Estimates, from a fitted model

Columns: ML-estimated enthalpy of formation [eV/atom]; ML-estimated highest optical mode frequency [THz]; ML-estimated thermal conductivity [W/(m K)]; ML-estimated mean atomic volume [Å³]; ML-estimated Debye characteristic temperature [K]
Tm3Mn6Si9Ge2 -0.50, 13, 3.8, 14.86, 490
Tl2In4S7 -0.67, 9.7, 0.8, 24.1, 190
Tb2Cs3CdBr11 -2.03, 6.1, 0.36, 36.2, 130
Ca2Mg3H10 -0.39, 44, 5.2, 10.86, 610
Er3TaRh4 -0.81, 6.6, 32, 18.40, 240
Fe(AsS2)2 -0.31, 12, 2.1, 20.5, 250
RbH2ClO -1.49, 72, 1.0, 18.12, 210
Eu3Si2Se8I -1.33, 13, 0.9, 27.0, 190
Ca2TlF7 -3.33, 14, 2.0, 13.18, 340
Sb4Te5 -0.12, 4.9, 1.2, 31.9, 160
CaBr2(H2O)2 (C2/c) -1.52, 80, 1.4, 15.12, 240
K2Re3O6 -1.64, 21, 7.1, 13.60, 360
In0.46Pd1.54 -0.47, 6.0, 54, 15.62, 280
AlS (aluminium monosulfide) -1.22, 14, 12, 20.9, 320
La2Al2S2 -1.62, 11, 15, 23.6, 330
Li4AlSiNO8 -2.37, 39, 2.1, 9.88, 610